Surrogate-model predictions

crystal  theory  remark  result
NdScO₃(100) [Pnma]/Ca₃WO₆(101̄) [P2₁/c]  surrogate r2SCAN+rVV10  -  separation work 2.5 J/m^2
Imm2 Cu2SnTe3(010) on P4mm PbTiO3(100)  surrogate r2SCAN+rVV10  this method failed a lab check: work of separation  separation work 0.37 J/m^2
Cmcm CaAg(010) on P63/mcm Zr5Si3(0001)  surrogate r2SCAN+rVV10  -  separation work 1.8 J/m^2
P63/mmc Hf2S(0001) on Im-3m Mo(100)  surrogate r2SCAN+rVV10  -  separation work 5.12 J/m^2
LaMg(111) [Pm3̄m]/MgCl₂(0001) [P3̄m1]  surrogate r2SCAN+rVV10  this method failed a lab check: work of separation  separation work 0.32 J/m^2
SrMg₂Sb₂(0001) [P3̄m1]/LaCuOSe(101) [P4/nmm]  surrogate r2SCAN+rVV10  -  separation work 0.88 J/m^2
I4/mcm Mo5Si3(100) on Fm-3m CsH(100)  surrogate r2SCAN+rVV10  this method failed a lab check: work of separation  separation work 1.18 J/m^2
Mn₅Ge₃(101̄0) [P6₃/mcm]/C(110) [Fd3̄m]  surrogate r2SCAN+rVV10  this method failed a lab check: work of separation  separation work 3.49 J/m^2
Mg₂PN₃(100) [Cmc2₁]/La₄Ti₃O₁₂(011̄2) [R3̄]  surrogate r2SCAN+rVV10  -  separation work 1.68 J/m^2
Pm-3m Pd3Sn(111) on Pm-3m Ti3InN(100)  surrogate r2SCAN+rVV10  -  separation work 3.06 J/m^2
Ni(111) [Fm3̄m]/SrAgP(0001) [P6₃/mmc]  surrogate r2SCAN+rVV10  this method failed a lab check: work of separation  separation work 2.31 J/m^2
Pd₁₃Te₃(100) [Fd3̄m]/NbN(101̄0) [P6̄m2]  surrogate r2SCAN+rVV10  -  separation work 1.91 J/m^2
VNi₃(101) [I4/mmm]/Ta₃N₅(001) [Cmcm]  surrogate r2SCAN+rVV10  this method failed a lab check: work of separation  separation work 3.64 J/m^2
RbErO₂(0001) [R3̄m]/TbN(100) [Fm3̄m]  surrogate r2SCAN+rVV10  -  separation work 0.15 J/m^2
Pb(110) [Fm3̄m]/Nb₃Si(100) [P4₂/n]  surrogate r2SCAN+rVV10  -  separation work 2.26 J/m^2
TaP(103) [I4₁md]/InNbO₄(110) [P2/c]  surrogate r2SCAN+rVV10  this method failed a lab check: work of separation  separation work 1.09 J/m^2
Pm-3m MgAg(100) on Fm-3m TiN(100)  surrogate r2SCAN+rVV10  -  separation work 1.2 J/m^2
I4/mcm Mo5Si3(100) on Fm-3m TmN(100)  surrogate r2SCAN+rVV10  this method failed a lab check: work of separation  separation work 2.9 J/m^2
film of Ga(010) on NaCl(001)  surrogate r2SCAN+rVV10  this method failed a lab check: a work of adhesion's change between two substrates  ideal work of separation (W_sep) 0.28 J/m^2
film of Ir(111) on N-terminated MoN(112̄0)  surrogate r2SCAN+rVV10  this method has passed no lab check, and failed one on pairs that react  ideal work of separation (W_sep) 2.62 J/m^2
P-3m1 Ti2O(0001) on Ibam Ti6Ge5(010)  surrogate r2SCAN+rVV10  -  separation work 4.29 J/m^2
Ga₂O₃(0001) [R3̄c]/Mg₄Nb₂O₉(0001) [P3̄c1]  surrogate r2SCAN+rVV10  -  separation work 2.2 J/m^2
film of Pb(001) on CaO(001)  surrogate r2SCAN+rVV10  this method failed a lab check: a work of adhesion's change between two substrates  ideal work of separation (W_sep) 0.43 J/m^2
Zr₅Ge₃(101̄0) [P6₃/mcm]/Ca₄Bi₂O(001) [I4/mmm]  surrogate r2SCAN+rVV10  this method failed a lab check: work of separation  separation work 1.53 J/m^2
Ir(111) on WSi-ended W5Si3(110) (W5Si3 structure)  surrogate r2SCAN+rVV10  this method has passed no lab check, and failed one on pairs that react  ideal work of separation (W_sep) 5.12 J/m^2
P6/mmm YbSi2(11-20) on P-62m CaAgAs(0001)  surrogate r2SCAN+rVV10  this method failed a lab check: work of separation  separation work 1 J/m^2
CdS(0001)A [P6₃mc]/Sb₂Te₂Se(0001) [R3̄m]  surrogate r2SCAN+rVV10  -  separation work 0.22 J/m^2
CaZn₂As₂(101̄1) [P3̄m1]/RbYS₂(101̄1) [R3̄m]  surrogate r2SCAN+rVV10  -  separation work 0.57 J/m^2
AlSb(111)B [F4̄3m]/NaNO₃(0001) [R3̄c]  surrogate r2SCAN+rVV10  -  separation work 0.4 J/m^2
Nb₃B₄(001) [Immm]/VB(010) [Cmcm]  surrogate r2SCAN+rVV10  -  separation work 4.94 J/m^2
CoGe(110) [C2/m]/HgIn(101̄4) [R3̄m]  surrogate r2SCAN+rVV10  -  separation work 2.22 J/m^2
Cmcm MgTi2O5(001) on F-43m CdS(110)  surrogate r2SCAN+rVV10  -  separation work 0.59 J/m^2